Co (Pm-3n), dilute Te solute / ML-r2SCAN / heat of solution from its element 1.18 eV
palladium (Pd), nickel dissolved at low concentration / ML-r2SCAN / heat of solution from its element 0.03 eV
α-chromium, indium dissolved at low concentration / ML-r2SCAN / heat of solution from its element 1.23 eV
Nb (Im-3m), dilute Cu solute / ML-r2SCAN / heat of solution from its element 0.46 eV
Hf (P63/mmc), dilute Ba solute / ML-r2SCAN / heat of solution from its element 3.07 eV
tin (Sn) (I4_1/amd, No. 141), molybdenum dissolved at low concentration / ML-r2SCAN / heat of solution from its element 2.18 eV
ruthenium (Ru) (P6_3/mmc, No. 194), cobalt dissolved at low concentration / ML-r2SCAN / heat of solution from its element 0.57 eV
Bi (I4/mmm), dilute Sb solute / ML-r2SCAN / heat of solution from its element 0.15 eV